Estimates from a network trained on simulations (not simulated directly)

When the (112) facet of Y4MgGaSi2 (yttrium magnesium gallium silicide) (space group No. 140) is calculated with ML-DFT (r2SCAN), the surface energy per unit area is 1.2 J m⁻². When Nb(100) (Im-3m) with an In(110) (I4/mmm) overlayer is calculated with ML-r2SCAN+rVV10 (remark: this method failed a lab check), the interfacial work of separation is 2.9 J m⁻².